Approximate values from a learned model for known or invented materials.

When the PtTe–1L MoS<sub>2</sub> interface is calculated with ML-r2SCAN+rVV10 with HSE06 band edges (remark: this method failed a lab check), the electron barrier is 0.7 eV.
We ran ML-r2SCAN on a-SrO–SiO<sub>2</sub>–La<sub>2</sub>O<sub>3</sub> (56 mol% SrO, 40.4 mol% SiO<sub>2</sub>, 3.6 mol% La<sub>2</sub>O<sub>3</sub>) (remark: a learned potential made the glass) and found that its formation energy is -3.2 eV/atom.
When a F substitutional on Te in orthorhombic HgCd<sub>2</sub>Te<sub>3</sub> (Cmc2<sub>1</sub>) is calculated with ML-HSE06 (remark: further charges may be stable), the transition level above valence band (+1/0) is 1.0 eV.
When tetragonal Pd<sub>2</sub>Sr<sub>9</sub>Cu (P4/mmm) is calculated with ML-r2SCAN, the plasma frequency is 2.5 eV.
We ran ML-HSE06 + SOC on the AlGaSb (Al fraction 0.5)/MgSe interface (substrate: MgS<sub>0.5</sub>Se<sub>0.5</sub>(110)) (remark: this method failed a lab check) and found that its hole barrier from the first layer into the second is 2.5 eV.
When the (101) surface of SrMg6Zn3 (C2/m) is calculated with ML-r2SCAN+rVV10, the work function is 3.6 eV.
We ran ML-r2SCAN on tetragonal Sc<sub>2</sub>V<sub>2</sub>Mg (I4/mmm) and found that its estimated band gap is 0.0 eV.
We ran ML-r2SCAN+rVV10 on a neutral missing Tl atom in monoclinic RbTlBr<sub>4</sub> (P2<sub>1</sub>/c) (μ_Tl at the Tl-rich limit) and found that its formation energy is 3.4 eV.
We ran ML-r2SCAN on Ho3N2 (P-3m1) and found that its phonon-limited resistivity at 300 K is 25 μΩ cm.
When Au(001) on B2O3(01−11) (trigonal boria structure) is calculated with ML-r2SCAN+rVV10 with HSE06 band edges, the electron barrier is 3.7 eV.
We ran ML-r2SCAN on a crystalline W<sub>3</sub>ZrC<sub>4</sub> electrode on amorphous HfO<sub>2</sub> (remark: a learned potential made the glass) and found that its unrelaxed work of separation is 1.8 J/m².
We ran ML-r2SCAN+rVV10 with HSE06 band edges on monolayer HfSe2 on Ti3C2Cl2 (remark: this method failed a lab check) and found that its electron barrier is 0.2 eV.